Bi2 Ca1 Mg1 Sr1 [No. 36], neutral bismuth vacancy, Bi-rich by ML-r2SCAN+rVV10 → formation energy 3.34 eV
As8 Sr3 Te3 [No. 12], neutral strontium vacancy, Sr-rich by ML-r2SCAN+rVV10 → formation energy 5.03 eV
Ga3 Ni1 Pd4 Sr2 [No. 115], neutral gallium vacancy, Ga-rich by ML-r2SCAN → formation energy 1.75 eV
Ti2PtP [P21/m], neutral P vacancy, P-rich by ML-r2SCAN → formation energy 3.96 eV
Ga8 In2 Sc1 [No. 123], neutral indium vacancy, In-rich by ML-r2SCAN → formation energy -0.02 eV
Sr2CuPd2 [Immm], neutral Pd vacancy, Pd-rich by ML-r2SCAN → formation energy 1.51 eV
Co22 Fe3 Si19 Ti3 [No. 44], neutral titanium vacancy, Ti-rich by ML-r2SCAN → formation energy 1.61 eV
RbBC$_4$N$_4$ (rubidium tetracyanoborate) [No. 88], neutral nitrogen vacancy, N-rich by ML-r2SCAN → formation energy 3.31 eV
Bi1 O3 Y1 [No. 62], neutral oxygen vacancy, O-rich by ML-r2SCAN+rVV10 → formation energy 4.47 eV
Ir5 Sr2 Te8 [No. 71], neutral iridium vacancy, Ir-rich by ML-r2SCAN → formation energy -0.38 eV
Al1 Ge1 O6 Ta1 [No. 102], neutral tantalum vacancy, Ta-rich by ML-r2SCAN → formation energy 16.44 eV
Cd2 Te3 Zr1 [No. 12], neutral tellurium vacancy, Te-rich by ML-r2SCAN+rVV10 → formation energy 2.59 eV
Ge4 La3 Pt2 Sn2 [No. 71], neutral germanium vacancy, Ge-rich by ML-r2SCAN → formation energy 1.22 eV
orthorhombic Cu$_2$MnGeS$_4$, neutral sulfur vacancy, S-rich by ML-HSE06 → formation energy 2.25 eV
Ca3 S7 Ti2 [No. 36], neutral calcium vacancy, Ca-rich by ML-r2SCAN → formation energy 6.16 eV
In1 Tc1 [No. 129], neutral indium vacancy, In-rich by ML-r2SCAN → formation energy 1.10 eV